Rough figures, taken from calculations and perturbed at random

Within approximate HSE06, a single Be atom replacing Ga paired with a single N atom replacing O at nearest-neighbour distance in β-Ga2O3 (space group C2/m) is found to have an equilibrium binding energy at mid-gap of -0.12 eV.
Within approximate HSE06, the 1NN complex of one Ca atom in place of a host La atom with one N atom in place of a host O atom in rhombohedral LaAlO3 (space group R-3c) is found to have a pair binding energy (Ca_La(-1) + N_O(-1) → Ca_La–N_O(-2)) of -0.11 eV.
Within approximate HSE06, the Ca vacancy immediately neighbouring Na on the Ca sublattice in CaF2 (space group Fm-3m) (remark: the host may rearrange around Na_Ca–v_Ca(0); the host may rearrange around v_Ca(0)) is found to have a binding energy (positive if they attract) (between neutral defects) of 0.74 eV.
Within approximate HSE06, nitrogen at an oxygen site beside nitrogen at an oxygen site in wurtzite ZnO (space group P63mc) is found to have a binding energy (positive if they attract) (N_O(-1) + N_O(-1) → N_O–N_O(-2)) of -0.37 eV.
Within approximate HSE06, one Se atom in place of a host As atom with C at a site normally held by As as its nearest neighbour in zinc-blende GaAs is found to have a binding energy of the neutral pair of 2.09 eV.
A complex of an Al_Si substitution and a V_O vacancy in Si2N2O (space group Cmc21) was studied in approximate HSE06, where its association energy for Al_Si(-1) + v_O(0) → Al_Si–v_O(-1) equals 0.11 eV.
A complex of Ca occupying one Al site and Ge occupying one Al site at nearest-neighbour separation in sapphire (Al2O3) was studied in approximate HSE06, where its pair binding energy (Ca_Al(+1) + Ge_Al(+1) → Ca_Al–Ge_Al(+2)) equals -0.01 eV.
Within approximate HSE06, a vacant O site next to N on the O sublattice in cubic Y2O3 (space group Ia-3) (remark: N_O–v_O(+6) has rearranged away from the named sites; N_O–v_O(+6) may not be converged) is found to have a binding energy (positive if they attract) (N_O(+4) + v_O(+2) → N_O–v_O(+6)) of -2.44 eV.
Within approximate HSE06, the V_Si-H_i complex in HfSiO4 (space group I41/amd) (remark: v_Si(-4) may not be converged; v_Si can rearrange into a lower defect) is found to have a complex binding energy with E_F at mid-gap of 4.02 eV.
The O_i-O_i pair in baddeleyite-type HfO2 was studied in approximate HSE06, where its binding energy (positive if they attract) (O_i(-2) + O_i(0) → O_i–O_i(-2)) equals 0.67 eV.
The Zn_Ga-V_N pair in wurtzite GaN was studied in approximate HSE06, where its pair binding energy for a Fermi level at the valence band's top equals 2.01 eV.
The N_O-Ti_Hf pair in HfZrO4 (space group Pc) (an ordered alloy) was studied in approximate HSE06, where its energy gain upon N_O(+3) + Ti_Hf(0) → N_O–Ti_Hf(+3) equals 1.29 eV.
B at a Si site next to C substituting for O in α-quartz SiO2 was studied in approximate HSE06 (remark: B_Si–C_O(-3) has rearranged away from the named sites; B_Si–C_O(-3) may not be converged), where its binding energy for B_Si(-1) + C_O(-2) → B_Si–C_O(-3) equals -1.93 eV.
O on N's site next to interstitial N in wurtzite AlN (space group P63mc) was studied in approximate HSE06 (remark: O_N–N_i(+2) is lower with its parts further apart; the host may rearrange around O_N–N_i(+2)), where its pair binding energy (O_N(+1) + N_i(+1) → O_N–N_i(+2)) equals -1.21 eV.
Ge at a site normally held by La and the V_O defect side by side in hexagonal La2O3 was studied in approximate HSE06, where its binding energy (positive if they attract) (Fermi level at mid-gap) equals 0.52 eV.
N on the O site next to a H atom at an interstitial site in quartz-type GeO2 was studied in approximate HSE06 (remark: the host may rearrange around H_i(-1)), where its binding energy (positive if they attract) (Fermi level at the conduction band's bottom) equals 1.78 eV.
Within approximate HSE06, the C_Si-Ti_Si complex in β-Si3N4 is found to have a binding energy evaluated at the valence band's top of 0.7 eV.
Within approximate HSE06, the F_O-H_i pair in rock-salt MgO is found to have a complex binding energy, F_O(+1) + H_i(+1) → F_O–H_i(+2) of 0.09 eV.
The O_C-Sn_C pair in C (space group Fd-3m) was studied in approximate HSE06, where its binding energy (positive if they attract) (O_C(-2) + Sn_C(0) → O_C–Sn_C(-2)) equals 5.09 eV.
Within approximate HSE06, a complex of a Nb atom occupying a Zr site and a F_i interstitial in monoclinic ZrO2 (remark: Nb_Zr–F_i can rearrange into a lower defect; F_i can rearrange into a lower defect) is found to have a complex binding energy with E_F at the conduction band's bottom of -0.09 eV.
An interstitial H atom directly beside a single H interstitial in h-BN (space group P63/mmc) was studied in approximate HSE06, where its binding energy (positive if they attract) (Fermi level at the conduction band's bottom) equals -0.69 eV.
Within approximate HSE06, the Be_In-V_In complex in zinc-blende InP (space group F-43m) (remark: Be_In–v_In(0) can rearrange into a lower defect; the host may rearrange around Be_In–v_In(0); Be_In–v_In can rearrange into a lower defect; v_In can rearrange into a lower defect) is found to have a pair binding energy for a Fermi level at mid-gap of 1.56 eV.
Within approximate HSE06, Sn at a Ge site paired with a H atom at an interstitial site in zinc-blende SiGe (an ordered alloy) (remark: Sn_Ge(0) can rearrange into a lower defect) is found to have a pair binding energy (Sn_Ge(0) + H_i(-1) → Sn_Ge–H_i(-1)) of 0.05 eV.
Within approximate HSE06, Te on the Si sublattice and a vacancy on the Si sublattice on neighbouring sites in diamond cubic Si (remark: the host may rearrange around v_Si(-2)) is found to have a binding energy of the complex formed via Te_Si(+1) + v_Si(-2) → Te_Si–v_Si(-1) of 2.85 eV.